These calculated values have been blurred a little, so none is exact

Sn on Hf's site next to W on Hf's site in monoclinic HfO2 in P21/c was studied in approximate HSE06 hybrid DFT, where its binding energy Eb (Sn(Hf)× + W(Hf)• ⇌ (Sn(Hf)–W(Hf))•, energy cost of separating the pair) equals 0.27 eV.